Neither calculated nor measured, every value below is a machine-learned model's estimate of what the named method would find. Some random noise has been added.

Density functional theory with ML-predicted HSE06 puts the defect-pair binding energy (all species neutral, positive for attraction) for ZnTe containing Cl at an interstitial site and the Cr-on-Zn substitution as nearest neighbours at 2.9 eV.
For reference, the ML-predicted HSE06 neutral-pair binding energy (positive when the pair is more stable than its separate neutral parts) for Zr at an interstitial site immediately neighbouring Sc substituting for Al in Al2O3 (R-3c) is about 0.83 eV.
In ML-predicted r2SCAN+rVV10, the relaxed work of separation associated with the Ba(110)-on-Sc2O3(110) (bixbyite structure) interface carrying F at a dose of 5.1e14 cm^-2 (remark: this method failed a lab check: a work of adhesion's change between two substrates) is about 1.4 J/m2.
Note that the ML-predicted r2SCAN work of separation after relaxation for polar orthorhombic hafnia-type HfO2(100) covered first with an amount of O equivalent to 2/3 ML and then with TiN(001) (remark: not checked against measurements) is about 0.03 J/m2.
Based on ML-predicted HSE06, the neutral binding energy (referenced to the two isolated neutral defects, positive if pairing is favoured) for a complex of interstitial Pd and a single Zn interstitial at nearest-neighbour separation in quartz-type GeO2 is estimated at 1.5 eV.
In the case of one Hf atom in an interstitial position and O occupying one P site on neighbouring sites in GaP, the neutral binding energy (referenced to the two isolated neutral defects, positive if pairing is favoured) from ML-predicted HSE06 is 1.46 eV.
The ML-predicted r2SCAN value of the segregation energy per dopant atom for an extra N atom between lattice sites at the AuZn (relaxed from COD 1510322)/Si(110) interface (remark: an idealized interface) is -1.6 eV.
The ML-predicted HSE06 defect-defect binding energy for the first-neighbour pair formed by Br occupying one Si site and the Zn_Ge substitutional defect in SiGe (F-43m) (remark: all defects neutral) is 2.5 eV.
For a layer of TiN(001) on a substrate of rhombohedral perovskite-type LaAlO3(11-20) with an amount of Cl equivalent to 0.17 ML sandwiched between them (remark: this method failed a lab check: a work of adhesion's change between two substrates), ML-predicted r2SCAN+rVV10 gives the relaxed separation work (lower of the values for leaving the impurity on the film or on the substrate) as 0.8 J/m2.
